Compound & Functional & Remark & ΔV$_T$ [V] \\
\hline
stack with a mixed oxide of cerium (50%) and samarium (50%) between amorphous SiO$_2$ and amorphous HfO$_2$ & ML-r²SCAN & a learned potential made the glass; this method failed a lab check; the HfO2 is largely crystalline & -0.480 \\
stack with a mixed oxide of actinium (75%) and germanium (25%) between amorphous SiO$_2$ and amorphous HfO$_2$ & ML-r²SCAN & a learned potential made the glass; this method failed a lab check; the HfO2 is largely crystalline & -0.531 \\
stack with a mixed oxide of dysprosium (50%) and radium (50%) between amorphous SiO$_2$ and amorphous HfO$_2$ & ML-r²SCAN & a learned potential made the glass; this method failed a lab check; the HfO2 is largely crystalline & -0.767 \\
stack with a mixed oxide of neodymium (75%) and praseodymium (25%) between amorphous SiO$_2$ and amorphous HfO$_2$ & ML-r²SCAN & a learned potential made the glass; this method failed a lab check; the HfO2 is largely crystalline & -0.590 \\
stack with a mixed oxide of thorium (75%) and tantalum (25%) between amorphous SiO$_2$ and amorphous HfO$_2$ & ML-r²SCAN & a learned potential made the glass; this method failed a lab check; the HfO2 is largely crystalline & -0.331 \\
stack with a mixed oxide of lutetium (75%) and boron (25%) between amorphous SiO$_2$ and amorphous HfO$_2$ & ML-r²SCAN & a learned potential made the glass; this method failed a lab check; the HfO2 is largely crystalline & -0.204 \\
stack with a mixed oxide of lanthanum (50%) and niobium (50%) between amorphous SiO$_2$ and amorphous HfO$_2$ & ML-r²SCAN & a learned potential made the glass; this method failed a lab check; the HfO2 is largely crystalline & -0.374 \\
stack with a mixed oxide of cerium (50%) and calcium (50%) between amorphous SiO$_2$ and amorphous HfO$_2$ & ML-r²SCAN & a learned potential made the glass; this method failed a lab check; the HfO2 is largely crystalline & -0.633 \\
amorphous SiO2/HfO2 with an oxide layer of 75% B and 25% V & ML-r²SCAN & a learned potential made the glass; this method failed a lab check; the HfO2 is largely crystalline & -0.163 \\
stack with a mixed oxide of cerium (50%) and gallium (50%) between amorphous SiO$_2$ and amorphous HfO$_2$ & ML-r²SCAN & a learned potential made the glass; this method failed a lab check; the HfO2 is largely crystalline & -0.279 \\
stack with a mixed oxide of magnesium (75%) and molybdenum (25%) between amorphous SiO$_2$ and amorphous HfO$_2$ & ML-r²SCAN & a learned potential made the glass; this method failed a lab check; the HfO2 is largely crystalline & -0.279 \\
stack with a mixed oxide of silver (50%) and tantalum (50%) between amorphous SiO$_2$ and amorphous HfO$_2$ & ML-r²SCAN & a learned potential made the glass; this method failed a lab check; the HfO2 is largely crystalline & -0.670 \\
stack with a mixed oxide of polonium (75%) and titanium (25%) between amorphous SiO$_2$ and amorphous HfO$_2$ & ML-r²SCAN & a learned potential made the glass; this method failed a lab check; the HfO2 is largely crystalline & -0.826 \\
stack with a mixed oxide of boron (50%) and magnesium (50%) between amorphous SiO$_2$ and amorphous HfO$_2$ & ML-r²SCAN & a learned potential made the glass; this method failed a lab check; the HfO2 is largely crystalline & -0.281 \\
stack with a mixed oxide of yttrium (75%) and gadolinium (25%) between amorphous SiO$_2$ and amorphous HfO$_2$ & ML-r²SCAN & a learned potential made the glass; this method failed a lab check; the HfO2 is largely crystalline & -0.410 \\
stack with a mixed oxide of boron (75%) and dysprosium (25%) between amorphous SiO$_2$ and amorphous HfO$_2$ & ML-r²SCAN & a learned potential made the glass; this method failed a lab check; the HfO2 is largely crystalline & -0.230 \\
amorphous SiO2/HfO2 with an oxide layer of 75% W and 25% Nd & ML-r²SCAN & a learned potential made the glass; this method failed a lab check; the HfO2 is largely crystalline & -0.290 \\
amorphous SiO2/HfO2 with an oxide layer of 75% Cs and 25% Sn & ML-r²SCAN & a learned potential made the glass; this method failed a lab check; the HfO2 is largely crystalline & -1.749 \\
amorphous SiO2/HfO2 with an oxide layer of 75% La and 25% Sc & ML-r²SCAN & a learned potential made the glass; this method failed a lab check; the HfO2 is largely crystalline & -0.540 \\
amorphous SiO2/HfO2 with an oxide layer of 75% Na and 25% W & ML-r²SCAN & a learned potential made the glass; this method failed a lab check; the HfO2 is largely crystalline & -1.351 \\
stack with a mixed oxide of boron (75%) and magnesium (25%) between amorphous SiO$_2$ and amorphous HfO$_2$ & ML-r²SCAN & a learned potential made the glass; this method failed a lab check; the HfO2 is largely crystalline & -0.269 \\
amorphous SiO2/HfO2 with an oxide layer of 75% Sm and 25% Mg & ML-r²SCAN & a learned potential made the glass; this method failed a lab check; the HfO2 is largely crystalline & -0.477 \\
stack with a mixed oxide of cerium (75%) and thorium (25%) between amorphous SiO$_2$ and amorphous HfO$_2$ & ML-r²SCAN & a learned potential made the glass; this method failed a lab check; the HfO2 is largely crystalline & -0.470 \\
stack with a mixed oxide of terbium (50%) and niobium (50%) between amorphous SiO$_2$ and amorphous HfO$_2$ & ML-r²SCAN & a learned potential made the glass; this method failed a lab check; the HfO2 is largely crystalline & -0.192 \\